These calculated values have been blurred a little, so none is exact

Compound; Symmetry; Case; Method; Remark; Result
rutile GeO2; -; nearest-neighbour configuration of the N_O substitutional defect and one H atom in an interstitial position; approximate HSE06; "N_O–H_i(+6) can rearrange into a lower defect; N_O–H_i(+6) may not be converged; N_O–H_i(+4) may not be converged; the host may rearrange around N_O–H_i(+6)"; location of ε(+6/+4) above the valence band edge 0.37 eV
4H-SiC; -; B on C's site next to B on Si's site; approximate HSE06; -; transition level above valence band (-1/-2) 1.58 eV
C-type Y2O3; -; Al on Y's site next to Zr on Y's site; approximate HSE06; -; thermodynamic +1/0 level above the valence band 4.73 eV
zinc-blende AlAs; F-43m; V_As defect paired with a single C atom replacing As at nearest-neighbour distance; approximate HSE06; -; transition level above valence band (+2/0) 0.44 eV
CaF2; -; interstitial Al atom in the +1 charge state, fluorite-type; approximate r2SCAN; -; rate-limiting migration barrier (in all three dimensions) 0.79 eV
wurtzite GaN; -; interstitially diffusing Ti in charge state +2, unpaired electrons: 2; approximate HSE06; "If the spin changes on the way, to 0 unpaired electrons, the barrier in r2SCAN could be as low as 1.26 eV; If the spin changes on the way, to 0 unpaired electrons, the barrier in HSE06 could be as low as 1.52 eV"; migration energy (within the (0 0 1) plane) 2.1 eV
MgO; Fm-3m; empty O lattice site as a nearest neighbour of Ga at a site normally held by Mg; approximate HSE06; -; reaction energy gain for Ga_Mg(+1) + v_O(+2) → Ga_Mg–v_O(+3) -0.41 eV
Ga2O3; C2/m; migration of interstitial Cr, β-phase, charge +3, unpaired electrons: 3; approximate r2SCAN; "In r2SCAN a form with the displaced host atom further from the guest, or the host further rearranged, lies up to 0.3 eV below the lowest compact form; By the program's test, r2SCAN's top is a crossing of two electronic states, and not a smooth saddle"; activation energy for migration (along [0 0 1]) 1.2 eV
monoclinic HfO2; -; substitutional F on the O site in the first coordination shell of Ca substituting for Hf; approximate HSE06; "the host may rearrange around Ca_Hf–F_O(+1); the host may rearrange around Ca_Hf(0)"; pair binding energy (Ca_Hf(0) + F_O(+1) → Ca_Hf–F_O(+1)) 0.78 eV
baddeleyite (ZrO2); -; extra, interstitial O atom next to an O atom at an interstitial site; approximate HSE06; O_i–O_i(0) is lower with its parts further apart; transition level above valence band (+1/0) 1.35 eV
silicon; -; Zr_i in charge state +1, unpaired electrons: 3; approximate r2SCAN; "If the spin changes on the way, to 1 unpaired electrons, the barrier in r2SCAN could be as low as 2.15 eV; If the spin changes on the way, to 1 unpaired electrons, the barrier in HSE06 could be as low as 2.20 eV"; migration barrier (in all three dimensions) 2.31 eV
fcc Ag; -; Pt on the Ag site paired with a Ag vacancy; approximate r2SCAN; -; energy barrier for diffusion (excluding formation) (in all three dimensions) 1.82 eV
α-Al2O3; R-3c; Mg_Al-Si_Al pair; approximate HSE06; -; binding energy (positive if they attract) (between neutral defects) 7.87 eV
bixbyite In2O3; -; Al on In's site next to N on O's site; approximate HSE06; -; reaction energy gain for Al_In(0) + N_O(+1) → Al_In–N_O(+1) 0.71 eV
HfZrO4; Pc; nearest-neighbor pair of lanthanum substituting for zirconium and fluorine substituting for oxygen, an ordered alloy; approximate HSE06; -; binding energy (positive if they attract) (F_O(+1) + La_Zr(-1) → F_O–La_Zr(0)) 0.56 eV
orthorhombic Si2N2O; -; H interstitial in the first coordination shell of interstitial H; approximate HSE06; -; pair binding energy for a Fermi level at the valence band's top -0.93 eV